These notes report only estimates from a machine-learned model of what the named methods would give, not calculations or measurements. Some random noise has been added.

According to estimated HSE06, the complex binding energy (neutral pair from neutral constituents, positive means attraction) for a Mn substitutional on La adjacent to the O self-interstitial in hexagonal La2O3 (P-3m1) equals 1.0 eV.
The value we adopt for the estimated r²SCAN segregation energy (negative when the best interface site is more stable than a site inside the semiconductor) of an interstitial Zn atom at the plane of contact between TiZrO4 and Ge(001) (remark: an idealized interface; a learned potential made the glass) is -2.16 eV.
Here the binding energy (neutral defects, isolated defects minus complex) for La on B's site next to interstitial Ti in BN (F-43m) is given by estimated HSE06 as 1.8 eV.
The estimated r²SCAN number for the separation energy per unit area (after relaxation, impurity kept on the side that minimizes the energy) of the Pt(111)/Al2O3(11-20) (corundum type) junction incorporating 5.6 atoms/nm² of Cr (remark: not checked against measurements) is about 0.84 J/m^2.
Note that the estimated r2SCAN+rVV10 film-substrate work of separation (including relaxation, with the impurity remaining on the surface where it is more stable) for the Sn(100)/rhombohedral trifluoride-type AlF3(01-12) junction incorporating Cr at a dose of 8.3e14 cm^-2 (remark: this method failed a lab check: a work of adhesion's change between two substrates) is 0.5 J/m^2.
At the estimated r2SCAN+rVV10 level, the relaxed work of separation for Nb(110) in contact with ζ-Fe2N-type V2C(111) across an interface containing F impurities at 1.0e15 cm⁻² (remark: this method has passed no lab check, and failed one on pairs that react) is 1.5 J/m^2.
The estimated HSE06 number for the binding energy Eb for neutral defects (positive means attraction) of Sc on Ge's site next to Ta on Ge's site in zinc-blende SiGe (F-43m, an ordered alloy) is 1.4 eV.
Turning to one Co atom in an interstitial position trapped by the vacancy-centred Be4V cluster in diamond cubic silicon (Fd-3m), the estimated HSE06 trap binding energy (last interstitial only, all species neutral, positive if trapped) amounts to 1.37 eV.
The work of separation after relaxation for the Ga(010)/orthorhombic perovskite-type CaTiO3(001) boundary decorated with P at a dose of 9.7e14 cm^-2 (remark: this method failed a lab check: a work of adhesion's change between two substrates), according to estimated r2SCAN+rVV10, is 0.8 J/m^2.
[estimated HSE06] The binding energy (positive if they attract) (between neutral defects) for Ga on La's site next to interstitial Nb in hexagonal La2O3 (P-3m1) is 2.6 eV.
Estimated r²SCAN relaxed work of separation (cost per unit area of detaching the film, with the impurity on the more favourable face) for the Co(0001)/ζ-Fe2N-type Mo2C(101) stack with an amount of Al equivalent to 0.56 ML between the layers (remark: not checked against measurements): about 3.30 J/m^2.
According to estimated r²SCAN, the interface segregation energy (referenced to the dopant inside the semiconductor, negative if the best interface site attracts it) for Se on the Si sublattice located at the Si(001)/ScB12 boundary (remark: an idealized interface) equals -2.36 eV.
